Machine-learning estimates (not calculations)

With ML-r2SCAN, we obtain for Th3Ru8Pt4W2 (P-6m2) a plasma energy in r2SCAN of 3.02 eV.